These calculated values have been blurred a little, so none is exact

Q: What does approximate HSE06 give for the Sr_Hf-Y_Hf pair in baddeleyite-type HfO2 (remark: the host may rearrange around Sr_Hf–Y_Hf(0); the host may rearrange around Sr_Hf(0))?
A: The neutral binding energy is 0.82 eV.

Task: estimate the approximate HSE06 result for Na migration by the interstitial mechanism in Al2O3 (space group R-3c) (corundum, charge +1).
Answer: migration barrier (within the (0 0 1) plane) 2.38 eV